Estimated by a model fitted to DFT

InTe (110) [Fm-3m] on top of La2O2Te (103) [I4/mmm] by ML-predicted r²SCAN+rVV10 (remark: this method failed a lab check: work of separation) => ideal work of separation (W_sep) 0.59 J/m2